# Surrogate-model predictions for possibly hypothetical materials

Formula, Space group, Case, Method, Remark, Result
"melt-quenched amorphous Al–Ta–Mg–O–N (24.7 at.% Al, 8.9 at.% Ta, 6.9 at.% Mg, 45.8 at.% O and 13.7 at.% N)", -, -, ML-DFT-r2SCAN, a learned potential made the glass, estimated E_gap (incl. tail states) 3.04 eV
amorphous Al68Y24Hf8 oxynitride with 44% N, -, -, ML-r2SCAN with HSE06's shift, a learned potential made the glass; this method failed a lab check, estimated Tauc gap 4.08 eV
BePo(11-20) surface, "R-3, rhombohedral", -, ML-r2SCAN+rVV10, -, E_vac − E_VBM 5.01 eV
Cu5VO4(BO3)2, "Pmc21, orthorhombic", -, ML-r2SCAN+U, -, formation enthalpy -1.58 eV atom⁻¹
YCu2/GaAs(001) interface, -, -, ML-r2SCAN with HSE06 band edges, this method failed a lab check, electron barrier height 0.29 eV
Cs2NpO4(O2), "Immm, orthorhombic", -, ML-DFT-r2SCAN, without LO-TO splitting, highest optical phonon frequency at Γ 947 cm^-1
ScSb3Te6, "R-3m, rhombohedral", T/K = 300, ML-r2SCAN+rVV10, -, isotopically pure lattice thermal conductivity 1.49 W m-1 K-1
CaGe2VN4, Pm, -, ML-DFT-r2SCAN, -, formation enthalpy -0.68 eV atom⁻¹